Learned estimates of DFT results for materials that may not exist (not simulated directly):

When one phosphorus and one strontium atom with their lattice sites swapped in Sr2Cd2P3 in C2/m (charge: 0) is calculated with ML-r2SCAN, the formation energy of a close antisite pair is 4.27 eV.
We ran ML-r2SCAN on one barium and one silver atom with their lattice sites swapped in Ba4Ag4Ge4Os3Rh in Cm (charge: 0) and found that its formation energy of a close antisite pair is 2.12 eV.
We ran ML-r2SCAN on As and Nb on each other's sites in Nb3B2As in P63/mmc (charge: 0) and found that its formation energy of a close antisite pair is 6.50 eV.
When one technetium and one potassium atom with their lattice sites swapped in CsK2TcO4 in I-42m (charge: 0) is calculated with ML-r2SCAN, the formation energy of a close antisite pair is 4.52 eV.
We ran ML-r2SCAN on one manganese and one molybdenum atom with their lattice sites swapped in MoMn4Zn in F-43m (charge: 0) and found that its formation energy of a close antisite pair is 0.25 eV.
When Sr and Ti on each other's sites in BaSrTi4O8 in P2/m (charge: 0) is calculated with ML-r2SCAN+U, the formation energy of a close antisite pair is 3.40 eV.
We ran ML-r2SCAN on one titanium and one copper atom with their lattice sites swapped in TiCuAl in Imma (charge: 0) and found that its formation energy of a close antisite pair is 1.37 eV.
When one silver and one indium atom with their lattice sites swapped in YAg2In in Fm-3m (charge: 0) is calculated with ML-r2SCAN, the formation energy of a close antisite pair is 0.88 eV.
We ran ML-r2SCAN+U on one titanium and one barium atom with their lattice sites swapped in BaTi6O12 in P-1 (charge: 0) and found that its formation energy of a close antisite pair is 4.16 eV.
We ran ML-r2SCAN on one iron and one gadolinium atom with their lattice sites swapped in Gd4Fe3O12 in P-1 (charge: 0) and found that its formation energy of a close antisite pair is 2.23 eV.
When one phosphorus and one rhodium atom with their lattice sites swapped in Ca2Rh5P4 in Fmmm (charge: 0) is calculated with ML-r2SCAN, the formation energy of a close antisite pair is 2.44 eV.
We ran ML-r2SCAN+rVV10 on one actinium and one osmium atom with their lattice sites swapped in Ac2OsO6 in P21/c (charge: 0) and found that its formation energy of a close antisite pair is 4.19 eV.
We ran ML-r2SCAN on one platinum and one zirconium atom with their lattice sites swapped in Zr4Pt2S in Fd-3m (charge: 0) and found that its formation energy of a close antisite pair is 2.20 eV.
We ran ML-r2SCAN on one silver and one cobalt atom with their lattice sites swapped in Zn6GaCo4Ag in R3 (charge: 0) and found that its formation energy of a close antisite pair is -0.17 eV.
We ran ML-r2SCAN on one tellurium and one bismuth atom with their lattice sites swapped in Rh3Bi2Te2 in C2/m (charge: 0) and found that its formation energy of a close antisite pair is 0.50 eV.
When one lutetium and one lanthanum atom with their lattice sites swapped in LaLuPt in P4/nmm (charge: 0) is calculated with ML-r2SCAN, the formation energy of a close antisite pair is 0.49 eV.
When Sr and Ge on each other's sites in Sr3Nb2Ge2 in Pm (charge: 0) is calculated with ML-r2SCAN, the formation energy of a close antisite pair is 2.97 eV.
We ran ML-r2SCAN on one nickel and one scandium atom with their lattice sites swapped in ScNiGe in P-62m (charge: 0) and found that its formation energy of a close antisite pair is 2.75 eV.
We ran ML-r2SCAN on Rh and Fe on each other's sites in FeRh3 in P4/mmm (charge: 0) and found that its formation energy of a close antisite pair is 0.11 eV.
When one lead and one sulfur atom with their lattice sites swapped in In5CuPbS10 in P1 (charge: 0) is calculated with ML-r2SCAN+rVV10, the formation energy of a close antisite pair is 1.98 eV.
We ran ML-r2SCAN+U on one tungsten and one oxygen atom with their lattice sites swapped in tungsten(IV) oxide in P42/mnm (charge: 0) and found that its formation energy of a close antisite pair is 12.16 eV.
We ran ML-r2SCAN+rVV10 on one bismuth and one selenium atom with their lattice sites swapped in Bi3Se2S in P-3m1 (charge: 0) and found that its formation energy of a close antisite pair is 0.00 eV.
When one mercury and one magnesium atom with their lattice sites swapped in MgHg2O3 in Cmc21 (charge: 0) is calculated with ML-r2SCAN, the formation energy of a close antisite pair is 0.55 eV.
We ran ML-r2SCAN+rVV10 on F and O on each other's sites in Sn3AsO7F11 in P21/c (charge: 0) and found that its formation energy of a close antisite pair is 0.87 eV.